Estimates, from a fitted model

# ML-estimated band gap [electronvolts]; ML-estimated hardness [GPa]; ML-estimated volume per atom [Å³]; ML-estimated modulus of rigidity [GPa]; ML-estimated bulk modulus B [gigapascals]
Sm2SI2O11 = 4.46 3.33 14.7 26.0 59
BaH4IrO2F6 = 2.38 2.25 11.8 13.7 28
Pr1.92Eu0.08O3 = 4.27 6.8 16.2 50 130
LaTeAuS = 1.42 1.95 26 20.4 51
Mg0.9Zn0.1Te = 3.25 1.15 32 13.1 40
InTlP2S6 = 2.50 1.35 24 12.0 22
Ga0.2In0.8P = 1.62 5.5 24 36.8 71
Ba2Cu2Ge0.5Zr0.5S5 = 1.77 2.91 23 28.9 52